Surrogate-model predictions

theta-Al2O3, carbon on the oxygen site adjacent to tellurium on the oxygen site by ML-HSE06 (remark: shallow levels aren't counted) => (0/+) charge transition level above the VBM 2.67 eV
gallium nitride (GaN), cadmium on the gallium site adjacent to the nitrogen self-interstitial by ML-estimated HSE06 (remark: shallow levels aren't counted) => (+/2+) charge transition level above the VBM 0.79 eV
wurtzite AlN (P63mc), La on Al's site next to interstitial Na by ML-estimated HSE06 (remark: shallow levels aren't counted) => (+/2+) charge transition level above the VBM 0.17 eV
monoclinic HfO2 (P21/c, monoclinic), fluorine on the oxygen site adjacent to tellurium on the oxygen site by ML-estimated HSE06 (remark: shallow levels aren't counted) => (5+/7+) charge transition level above the VBM 0.69 eV
c-BN, hafnium on the boron site adjacent to an interstitial hydrogen atom by ML-predicted HSE06 (remark: shallow levels aren't counted) => (0/2+) charge transition level above the VBM 2.8 eV
monoclinic ZrO2 (P21/c), W on Zr's site next to interstitial K by ML-estimated HSE06 (remark: shallow levels aren't counted) => (−/0) charge transition level above the VBM 4.98 eV
cubic In2O3, phosphorus on the oxygen site adjacent to the oxygen self-interstitial by ML-HSE06 (remark: shallow levels aren't counted) => (3+/5+) charge transition level above the VBM 0.95 eV
cubic diamond (C), substitutional sulfur dopant adjacent to a substitutional yttrium dopant by estimated HSE06 (remark: shallow levels aren't counted) => (0/+) charge transition level above the VBM 4.08 eV
wurtzite BeO, lutetium on the beryllium site adjacent to antimony on the beryllium site by ML-HSE06 (remark: shallow levels aren't counted) => (0/2+) charge transition level above the VBM 5.77 eV
4H-SiC (P63mc, hexagonal), palladium on the carbon site adjacent to an interstitial fluorine atom by ML-estimated HSE06 (remark: shallow levels aren't counted) => (−/0) charge transition level above the VBM 1.76 eV